Predictions of a model fitted to DFT for materials that may not exist

Calculations on amorphous Sb41As28Ge31 with ML-r2SCAN+rVV10 (remark: a learned potential made the glass) yield a formation energy of 0.1 eV/atom. With ML-r2SCAN+rVV10, we obtain for melt-quenched amorphous Zr$_{0.86}$Al$_{0.09}$Pb$_{0.05}$O$_{1.91}$ (remark: a learned potential made the glass) a formation energy of -3.6 eV/atom. With ML-r2SCAN+rVV10, we obtain for amorphous Ta82La18 oxide (remark: a learned potential made the glass) a formation energy of -3.2 eV/atom. Calculations on amorphous Pd75Ga16Ti9 oxide with ML-r2SCAN+rVV10 (remark: a learned potential made the glass) yield a formation energy of -1.3 eV/atom. With ML-r²SCAN, we obtain for a-Co$_{0.54}$Ta$_{0.26}$Si$_{0.1}$B$_{0.1}$ (remark: a learned potential made the glass) a formation energy of -0.1 eV/atom. Calculations on melt-quenched amorphous Si$_{0.5}$Pb$_{0.5}$O$_{1.5}$ with ML-r2SCAN+rVV10 (remark: a learned potential made the glass) yield a formation energy of -2.3 eV/atom. With ML-r²SCAN, we obtain for a-Ta-Cu (40 at.% Cu, balance Ta) (remark: a learned potential made the glass) a formation energy of 0.2 eV/atom. Calculations on melt-quenched amorphous Ge$_{0.43}$Si$_{0.05}$As$_{0.18}$S$_{0.34}$ with ML-r2SCAN+rVV10 (remark: a learned potential made the glass) yield a formation energy of -0.1 eV/atom. Calculations on amorphous In76Sn13Sc11 oxide with ML-r2SCAN+rVV10 (remark: a learned potential made the glass) yield a formation energy of -2.0 eV/atom. Calculations on melt-quenched amorphous Si$_{0.08}$As$_{0.65}$Te$_{0.09}$Se$_{0.18}$ with ML-r2SCAN+rVV10 (remark: a learned potential made the glass) yield a formation energy of 0.0 eV/atom. Calculations on melt-quenched amorphous As$_{0.21}$Sb$_{0.46}$S$_{0.33}$ with ML-r2SCAN+rVV10 (remark: a learned potential made the glass) yield a formation energy of 0.0 eV/atom. Calculations on melt-quenched amorphous boron oxynitride (N/(N+O) = 0.31) with ML-r2SCAN+rVV10 (remark: a learned potential made the glass) yield a formation energy of -2.0 eV/atom. Calculations on melt-quenched amorphous Zr$_{0.7}$Ti$_{0.15}$Al$_{0.15}$O$_{1.93}$ with ML-r2SCAN+rVV10 (remark: a learned potential made the glass) yield a formation energy of -3.6 eV/atom. Calculations on a-Al$_{0.59}$Nb$_{0.11}$Si$_{0.17}$B$_{0.13}$ with ML-r²SCAN (remark: a learned potential made the glass) yield a formation energy of 0.0 eV/atom. With ML-r2SCAN+rVV10, we obtain for amorphous Ge11S56Se27Te6 (remark: a learned potential made the glass) a formation energy of 0.0 eV/atom. With ML-r2SCAN+rVV10, we obtain for amorphous B51Mg42Si7 oxide (remark: a learned potential made the glass) a formation energy of -2.8 eV/atom. Calculations on melt-quenched amorphous Ti$_{0.5}$Ga$_{0.19}$Sn$_{0.18}$Zn$_{0.13}$O$_{1.77}$ with ML-r2SCAN+rVV10 (remark: a learned potential made the glass) yield a formation energy of -2.6 eV/atom. With ML-r2SCAN+rVV10, we obtain for melt-quenched amorphous Y$_{0.46}$Hf$_{0.45}$Ti$_{0.09}$O$_{1.77}$ (remark: a learned potential made the glass) a formation energy of -3.8 eV/atom. With ML-r2SCAN+rVV10, we obtain for amorphous Sb15Ge14W11Se60 (remark: a learned potential made the glass) a formation energy of -0.3 eV/atom. With ML-r2SCAN+rVV10, we obtain for melt-quenched amorphous Hf$_{0.68}$Ti$_{0.2}$Y$_{0.12}$O$_{1.94}$ (remark: a learned potential made the glass) a formation energy of -3.7 eV/atom. With ML-r2SCAN+rVV10, we obtain for melt-quenched amorphous Bi$_{0.75}$Ta$_{0.25}$O$_{1.75}$ (remark: a learned potential made the glass) a formation energy of -1.9 eV/atom. With ML-r2SCAN+rVV10, we obtain for melt-quenched amorphous Ga$_{0.45}$K$_{0.36}$Sn$_{0.19}$O$_{1.24}$ (remark: a learned potential made the glass) a formation energy of -2.0 eV/atom. With ML-r2SCAN+rVV10, we obtain for melt-quenched amorphous Al$_{0.71}$Zn$_{0.17}$Hf$_{0.12}$O$_{1.48}$ (remark: a learned potential made the glass) a formation energy of -3.1 eV/atom. Calculations on melt-quenched amorphous Zr$_{0.34}$Si$_{0.27}$La$_{0.26}$Hf$_{0.13}$O$_{1.87}$ with ML-r2SCAN+rVV10 (remark: a learned potential made the glass) yield a formation energy of -3.5 eV/atom.